Machine-learning estimates, not calculations

Formula	Theory	Remark	Work of separation per unit area [J/m²]
I4/mmm MoSi2(001) on P3121 B2O3(01-11)	surrogate r2SCAN+rVV10	this method failed a lab check: work of separation	0.63
tetragonal Zr5Te4(100)/monoclinic PbTi3O7(100)	surrogate r2SCAN+rVV10	this method failed a lab check: work of separation	1.01
hexagonal Mg(0001)/tetragonal Na4OI2(001)	surrogate r2SCAN+rVV10	this method failed a lab check: work of separation	0.16
rhombohedral RbNdSe2(10-14)/tetragonal Ag2BaGeS4(100)	surrogate r2SCAN+rVV10	-	0.36
monoclinic Co2Al9(101)/cubic AuZn(110)	surrogate r2SCAN+rVV10	-	2.46
Pm-3m TiIr3(110) on Pm-3m VRh3(100)	surrogate r2SCAN+rVV10	-	5.54
trigonal PtSe2(0001)/hexagonal NdGa2(0001)	surrogate r2SCAN+rVV10	-	2.01
cubic TmMg(110)/cubic Ta(110)	surrogate r2SCAN+rVV10	-	3.14
P63/mmc Ru(0001) on I4/mmm KAgO(110)	surrogate r2SCAN+rVV10	this method failed a lab check: work of separation	0.89
cubic V(100)/rhombohedral BaTiO3(11-20)	surrogate r2SCAN+rVV10	this method failed a lab check: work of separation	2.19
cubic LaH2(111)/hexagonal TaSi2(0001)	surrogate r2SCAN+rVV10	-	2.31
hexagonal AlN(10-10)/rhombohedral Ga3PO7(11-20)	surrogate r2SCAN+rVV10	-	2.87
monoclinic HfTe3(001)/tetragonal Pt2Si(112)	surrogate r2SCAN+rVV10	-	0.93
hexagonal Dy(0001)/hexagonal MoTe2(0001)	surrogate r2SCAN+rVV10	this method failed a lab check: work of separation	1.66
cubic CoSi2(110)/cubic HgPo(110)	surrogate r2SCAN+rVV10	-	1.64
rhombohedral Sb(0001)/hexagonal Nb4AlC3(0001)	surrogate r2SCAN+rVV10	-	1.9